Estimated by a model fitted to DFT

Formula, Method, Remark, Result
hexagonal PdTe(101̄0)/SiO₂(100) [P4₁2₁2] junction, estimated r2SCAN+rVV10, this method failed a lab check: work of separation, work of separation per unit area 1.07 J/m²
orthorhombic Cu₃Sn(100)/tetragonal KAgO(101) junction, estimated r2SCAN+rVV10, this method failed a lab check: work of separation, work of separation per unit area 0.72 J/m²
cubic Fe₃O₄(111)/hexagonal FeSn(101̄0) junction, estimated r2SCAN+rVV10, -, work of separation per unit area 1.69 J/m²
RuB₂(110)–Fe(110) interface, estimated r2SCAN+rVV10, "this method has passed no lab check, and failed one on pairs that react", interface separation energy 4.64 J/m²
I4/mcm Nb5Si3(110) on Aea2 Si2CN4(100), estimated r2SCAN+rVV10, this method failed a lab check: work of separation, work of separation per unit area 2.43 J/m²
orthorhombic Ir₂Si(001)/tetragonal TiAl₃(001) junction, estimated r2SCAN+rVV10, -, work of separation per unit area 4.43 J/m²
cubic Cu(100)/cubic LuIr₂(110) junction, estimated r2SCAN+rVV10, -, work of separation per unit area 3.97 J/m²
YSi(010)–Sc(0001) interface, estimated r2SCAN+rVV10, "this method has passed no lab check, and failed one on pairs that react", interface separation energy 2.05 J/m²